{"compound": "face-centered tetragonal In", "system": "W at infinite dilution", "method": "ML-r²SCAN", "heat of solution from its element [eV]": 3.10}
{"compound": "Ti2FZn", "space_group": "#129", "method": "ML-DFT-LDA", "bulk modulus [GPa]": 128}
{"compound": "Th-Rh-Sn compound Th2Rh2Sn", "space_group": "#65", "system": "(110) surface plane", "method": "ML-r²SCAN", "surface energy [J/m²]": 1.31}
{"compound": "amorphous Pt49W33Al18 oxide", "method": "ML-r²SCAN", "remark": "a learned potential made the glass", "static dielectric constant": 10.4}
{"compound": "LiSn4Se4Te4", "space_group": "F-43m", "system": "(110) surface", "method": "ML-r²SCAN", "work function [eV]": 4.89}
{"compound": "terbium cobalt arsenide (TbCoAs2)", "space_group": "#60", "system": "(221) surface plane", "method": "an ML model of the study of adsorption in HSE06 (starting from r2SCAN's structures)", "adsorption energy of CO by HSE06 [eV]": -1.71}
{"compound": "bismuth copper sulfide (BiCu6S6)", "space_group": "#223", "method": "ML-r²SCAN", "bulk modulus [GPa]": 87}
{"compound": "InAs0.1875P0.8125/In0.6875Al0.125Ga0.1875As heterostructure, strained to InP (001)", "method": "ML-HSE06 with spin–orbit coupling", "remark": "this method failed a lab check", "hole barrier from the first layer into the second [eV]": -0.30}
{"compound": "yttrium bismuth oxide (Y3Bi5O12)", "space_group": "#230", "method": "ML-r²SCAN", "static dielectric constant": 27.1}
{"compound": "KNbO3/Ba0.5Sr0.5TiO3 on SrSnO3(001)", "method": "an ML model of a dielectric-dependent hybrid with spin–orbit coupling", "remark": "this method failed a lab check", "electron barrier from the first layer into the second [eV]": 0.48}
{"compound": "B0.59Sn0.3Sr0.11O1.59 glass", "method": "ML-r2SCAN+rVV10", "remark": "a learned potential made the glass", "formation energy [eV/atom]": -2.33}
{"compound": "Na-Ba-Rh compound Na23Ba6Rh", "space_group": "#225", "system": "(100) surface plane", "method": "ML-r²SCAN", "work function [eV]": 2.47}
{"compound": "amorphous Hf71Si17Ba12 oxide", "method": "ML-r2SCAN+rVV10", "remark": "a learned potential made the glass", "formation energy [eV/atom]": -3.57}
{"compound": "sodium iron oxide (Na5Fe6O12)", "space_group": "#2", "system": "(01-1) surface plane", "method": "ML-r2SCAN+U", "surface energy [J/m²]": 0.69}
{"compound": "Pnma CuSbS2(001) on Fm-3m Ir(100), fit 3", "method": "ML-r2SCAN+rVV10", "remark": "this method failed a lab check", "work of separation [J/m²]": 2.60}
{"compound": "magnesium calcium tungsten fluoride (MgCaWF6)", "space_group": "#6", "method": "ML-r²SCAN", "remark": "without LO-TO splitting", "highest zone-center phonon frequency [cm⁻¹]": 547}
{"compound": "Ta0.75Ti0.1Zr0.08Y0.07O2.34 glass", "method": "ML-r2SCAN+rVV10", "remark": "a learned potential made the glass", "formation energy [eV/atom]": -3.15}
{"compound": "LaSi3BSe3O15", "space_group": "#12", "method": "ML-HSE", "electronic permittivity": 2.95}
{"compound": "Ba0.84Hf0.16Ox glass", "method": "ML-r2SCAN+rVV10", "remark": "a learned potential made the glass", "formation energy [eV/atom]": -3.07}
{"compound": "ThAlCo4NiP", "space_group": "#51", "method": "ML-GGA-PBEsol", "resistivity at 300 K [μΩ cm]": 49}
{"compound": "ScGa2/InGaP2 (001)", "method": "ML-r2SCAN with HSE06 band edges", "remark": "this method failed a lab check", "electron barrier [eV]": 0.65}
{"compound": "Os", "space_group": "#225", "system": "Se at infinite dilution", "method": "ML-r²SCAN", "heat of solution from its element [eV]": 3.27}
{"compound": "ordered Ga0.75Al0.25N", "space_group": "#215", "system": "Mg_Al", "method": "ML-DD-RSH-CAM", "remark": "further charges may be stable", "transition level above valence band (0/-1) [eV]": 0.89}
{"compound": "calcium tantalum nitride (Ca2TaN3)", "space_group": "#15", "system": "neutral V_Ta, Ta-rich regime", "method": "ML-r²SCAN", "formation energy [eV]": 9.02}
{"compound": "FrCs3Mg2Te4", "space_group": "C2/m", "method": "ML-r2SCAN+U+rVV10 and PBEsol+U", "electronic permittivity": 4.33}
{"compound": "AlSb/MgS0.625Te0.375 heterostructure, strained to InP (001)", "method": "ML-HSE06 with spin–orbit coupling", "remark": "this method failed a lab check", "electron barrier from the first layer into the second [eV]": 0.05}
{"compound": "Na3Y9Sc3Ti4Tl9S32", "space_group": "P1", "method": "ML-r²SCAN", "predicted band gap [eV]": 1.14}
{"compound": "GaAl2Si2As3", "space_group": "#31", "method": "ML-r²SCAN", "predicted band gap [eV]": 1.29}
{"compound": "single-layer MoTe2 on a MoSi2 (110) electrode", "method": "ML-r2SCAN+rVV10", "unrelaxed work of separation [J/m²]": 0.92}
{"compound": "SrRhTa2", "space_group": "P4/nmm", "system": "(102) surface", "method": "ML-r²SCAN", "work function [eV]": 3.28}
{"compound": "barium gold nitride (BaAu6N)", "space_group": "#36", "method": "ML-r²SCAN", "predicted band gap [eV]": 0.00}
{"compound": "Pm-3m BaZrO3 (110) on top of I4/mcm SrS2 (112)", "method": "ML-r2SCAN+rVV10", "remark": "this method failed a lab check", "work of separation [J/m²]": 1.26}